Task: estimate the ML-r2SCAN with HSE06 band edges result for LaOs2 on AlN(000-1) (remark: this method failed a lab check).
Answer: barrier height Φ_Bn 2.9 eV

Q: What does ML-r2SCAN with HSE06 band edges give for CuGa2 on an InGaAs2 (001) substrate (remark: this method failed a lab check)?
A: The barrier height Φ_Bn is 0.0 eV.

Task: estimate the ML-r2SCAN with HSE06 band edges result for TiCu2Al on a germanium (111) substrate (remark: this method failed a lab check).
Answer: barrier height Φ_Bn 0.4 eV

Task: estimate the ML-r2SCAN with HSE06 band edges result for TiCr2 on a gallium antimonide (100) substrate (remark: this method failed a lab check).
Answer: barrier height Φ_Bn 0.4 eV

Q: What does ML-r2SCAN with HSE06 band edges give for CaAg on a silicon (100) substrate, with In segregation (remark: this method failed a lab check)?
A: The barrier height Φ_Bn is 0.3 eV.

Task: estimate the ML-r2SCAN with HSE06 band edges result for lutetium diboride on an InAlP2 (001) substrate (remark: this method failed a lab check).
Answer: barrier height Φ_Bn 0.9 eV

Q: What does ML-r2SCAN with HSE06 band edges give for hafnium disilicide on a germanium (100) substrate (remark: this method failed a lab check)?
A: The barrier height Φ_Bn is 0.5 eV.

Task: estimate the ML-r2SCAN with HSE06 band edges result for WNi4 on Si(110), with segregated In (remark: this method failed a lab check).
Answer: barrier height Φ_Bn 0.6 eV

Task: estimate the ML-r2SCAN with HSE06 band edges result for nickel disilicide on a zinc oxide (000-1) substrate (remark: this method failed a lab check).
Answer: barrier height Φ_Bn -0.1 eV

Q: What does ML-r2SCAN with HSE06 band edges give for iron monostannide on an AlGaSb2 (001) substrate (remark: this method failed a lab check)?
A: The barrier height Φ_Bn is 0.4 eV.

Task: estimate the ML-r2SCAN with HSE06 band edges result for SrVO3 on a 4H-SiC (000-1) substrate (remark: this method failed a lab check).
Answer: barrier height Φ_Bn 2.5 eV

Task: estimate the ML-r2SCAN with HSE06 band edges result for yttrium diboride on a β-Ga2O3 (-201) substrate (remark: this method failed a lab check).
Answer: barrier height Φ_Bn -0.3 eV